Surrogate-model predictions

compound & theory & remark & work of separation [J/m²] \\
\hline
Mo$_3$Si(100) [Pm$\bar{3}$n] deposited on Au(110) [Fm$\bar{3}$m] & ML-r2SCAN+rVV10 & - & 3.36 \\
PtGe(001) [Pnma] deposited on CuInS$_2$(110) [I$\bar{4}$2d] & ML-r2SCAN+rVV10 & this method failed a lab check: work of separation & 1.53 \\
SrF$_2$(110) [Fm$\bar{3}$m] deposited on Sr$_2$Ta$_2$O$_7$(010) [Cmcm] & ML-r2SCAN+rVV10 & - & 1.42 \\
Pm-3m HoHg(100) on Fm-3m NiSi2(110) & ML-r2SCAN+rVV10 & - & 3.1 \\